Surrogate-model predictions

- α-Al2O3, Nb on Al's site next to Si on Al's site: estimated HSE06 (remark: shallow levels aren't counted) transition level above valence band (+1/0) 6.36 eV
- wurtzite GaN (P63mc), nearest-neighbor pair of a Fe interstitial and substitutional Si on the Ga sublattice: estimated HSE06 (remark: shallow levels aren't counted) ε(+3/+2) above the valence band maximum 0.35 eV
- o-HfO2 (Pca21), complex of Nb substituting for Hf and Ti replacing a Hf atom: estimated HSE06 (remark: shallow levels aren't counted) transition level above valence band (0/-1) 3.99 eV
- 4H-SiC, 1NN complex of Mg on the Si sublattice with interstitial Li: ML-HSE06 (remark: shallow levels aren't counted) thermodynamic +1/0 level above the valence band 0.27 eV
- monoclinic ZrO2, oxygen in place of one zirconium atom beside substitutional copper on the zirconium sublattice: surrogate HSE06 (remark: shallow levels aren't counted) -5/-7 charge-state transition energy above the VBM 4.74 eV
- Hf0.5Zr0.5O2 in hafnia's polar orthorhombic form, with Hf and Zr in alternate (001) planes, complex of a Fe_Zr substitution and substitutional Li on the Zr sublattice: ML-HSE06 (remark: shallow levels aren't counted) +2/+1 thermodynamic level (from VBM) 0.42 eV
- wurtzite AlN, S at a site normally held by N as a nearest neighbour of Nb at a site normally held by Al: ML-HSE06 (remark: shallow levels aren't counted) transition level for +3/+2 relative to the VBM 2.16 eV